A fitted model's guesses

We ran ML-r²SCAN+rVV10 on a Ni(111)/HfC(110) (rock salt type) stack (remark: this method failed a lab check) and found that its W$_{ad}$ (capped at 2γ_metal) is 4.54 J/m2. When Ce$_2$Si$_4$CN$_6$ (P2$_1$/c) is calculated with ML-DFT-r2SCAN, the mean LO phonon frequency ω$_{LO}$ is 57.0 meV. We ran ML-r²SCAN+rVV10 on TiN(001) on Mo-ended Mo3Si(001) (A15 structure) (remark: this method failed a lab check) and found that its wetting angle θ is 71 deg. When Li20Hf2Ti3Te20 (I-42m) is calculated with ML-r²SCAN and r²SCAN+rVV10, the electronic contribution to the polarizability is 85 Å³ per formula unit.